Estimates only: a machine-learned model predicted what each named method would give, and no value below is a calculation or measurement. Some random noise has been added.

For the relaxed adhesion energy (work per area to split the interface, minimized over which surface keeps the impurity) for YF3(010) (β-YF3 structure) coated with La(001), with 4.8 atoms of O per square nanometre at the boundary (remark: not checked against measurements), the surrogate r2SCAN value is 1.0 J/m2.
We consider Ni(111) on rutile-type IrO2(110) with B at a dose of 5.0e14 cm^-2 between them (remark: not checked against measurements), for which the surrogate r2SCAN separation energy per unit area (after relaxation, impurity kept on the side that minimizes the energy) is 2.5 J/m².
In the surrogate r2SCAN+rVV10 description of an overlayer of In(101) on HfSi(111) (FeB structure) with an amount of Cl equivalent to 0.20 ML at the buried interface (remark: this method has passed no lab check, and failed one on pairs that react), the relaxed interfacial work of separation is about 1.31 J/m2.
What does surrogate r2SCAN give for the work of adhesion (energy per area to part the interface into relaxed surfaces, leaving the impurity where the energy is lower) of Sn(100)/NbN(001) (rock salt structure) with a sheet density of 1.3e15 H atoms per cm² between film and substrate (remark: not checked against measurements)? 0.1 J/m².
The work of separation (relaxed, with the impurity staying on whichever surface gives the lower energy) that surrogate r2SCAN assigns to the Mo(110)/ScB2(10-11) (aluminium diboride structure) stack with N at 0.83 monolayer coverage between the layers (remark: not checked against measurements) is 3.67 J/m2.
Result for an interface holding S at 1.9 atoms per nm² between CuPd(110) and GeO2(110) (rutile structure) (remark: this method failed a lab check: a work of adhesion's change between two substrates), surrogate r2SCAN+rVV10 level, relaxed separation work: 1.1 J/m2.
Next is Pd(001) on C-ended WC(0001) (tungsten carbide structure) with 9.1 S atoms per square nanometre where the two meet (remark: this method has passed no lab check, and failed one on pairs that react), where surrogate r2SCAN+rVV10 puts the interfacial work of separation at 1.9 J/m².
Surrogate r2SCAN work of separation (relaxed, with the impurity staying on whichever surface gives the lower energy) for Pd(111)/rutile-type RuO2(100) with F at an areal density of 4.3 nm^-2 between film and substrate (remark: not checked against measurements): 1.4 J/m².
With the surrogate r2SCAN functional, the work of adhesion (energy per area to part the interface into relaxed surfaces, leaving the impurity where the energy is lower) for Ta(110) bonded to Al2O3(11-20) (corundum structure) with a sheet density of 9.8e14 N atoms per cm² in between (remark: not checked against measurements) works out to 2.0 J/m2.
With exchange and correlation described by surrogate r2SCAN+rVV10, the work of separation after relaxation for a film of Pt(001) on In2O3(0001) (corundum structure) with 3.2 atoms of Al per square nanometre at the interface (remark: this method failed a lab check: a work of adhesion's change between two substrates) is 2.8 J/m².
At the surrogate r2SCAN+rVV10 level, the relaxed film-substrate work of separation for ZrO2(100) (polar orthorhombic hafnia structure) coated with Al(001), with a sheet density of 1.4e15 N atoms per cm² at the boundary (remark: this method failed a lab check: a work of adhesion's change between two substrates) is about 2.1 J/m².
At the surrogate r2SCAN level, the work of separation after relaxation for NaCl(110) (rock salt structure) coated with Fe(110), with Al at an areal density of 6.1 nm^-2 at the boundary (remark: not checked against measurements) is 0.3 J/m2.
Surrogate r2SCAN puts the work of separation for Ir(111) bonded to baddeleyite-type ZrO2(111) with 1.0e15 atoms/cm² of C in between (remark: not checked against measurements) at 0.53 J/m².
What does surrogate r2SCAN+rVV10 give for the relaxed separation work of the Zn(0001)-on-Ga2O3(100) (β-gallia structure) interface carrying a sheet density of 8.5e14 F atoms per cm² (remark: this method failed a lab check: a work of adhesion's change between two substrates)? 0.7 J/m².
